Estimated by a model fitted to DFT

## Mo₃Si(100) grown on CdBr₂(0001) [4H polytype]
ML-predicted r2SCAN+rVV10 results
remark: this method failed a lab check: work of separation
work of interfacial separation: 0.58 J/m2

## cubic TaN(100) grown on NbIr₃(110)
ML-predicted r2SCAN+rVV10 results
work of interfacial separation: 4.18 J/m2

## Nb₃Te(110) grown on Nb₅Te₄(100)
ML-predicted r2SCAN+rVV10 results
work of interfacial separation: 2.45 J/m2

## PtCoO₂(0001) grown on Bi₂O₂Se(101)
ML-predicted r2SCAN+rVV10 results
remark: this method failed a lab check: work of separation
work of interfacial separation: 2.8 J/m2

## YRh₂(110) grown on ZrSi₂(021)
ML-predicted r2SCAN+rVV10 results
work of interfacial separation: 3.82 J/m2

## TiN(100) grown on Cu₃NbS₄(100)
ML-predicted r2SCAN+rVV10 results
remark: this method failed a lab check: work of separation
work of interfacial separation: 0.95 J/m2

## Pbcn CaNb2O6(100) on P63mc GaN(11-20)
ML-predicted r2SCAN+rVV10 results
work of interfacial separation: 1 J/m2

## CuAl₂(101) grown on Ag(111)
ML-predicted r2SCAN+rVV10 results
work of interfacial separation: 2.12 J/m2

## NiSi(001) grown on Ir₂P(111)
ML-predicted r2SCAN+rVV10 results
work of interfacial separation: 3.47 J/m2

## I41/amd Sn(110) on I-42d AgAlTe2(101)
ML-predicted r2SCAN+rVV10 results
remark: this method failed a lab check: work of separation
work of interfacial separation: 0.68 J/m2

## MoSi₂(110) grown on BaTe₃(100)
ML-predicted r2SCAN+rVV10 results
remark: this method failed a lab check: work of separation
work of interfacial separation: 1.3 J/m2

## Na(110) on Si2N2O(110) (sinoite structure)
ML-predicted r2SCAN+rVV10 results
remark: this method failed its lab check
work of separation (WoS): 1.54 J/m2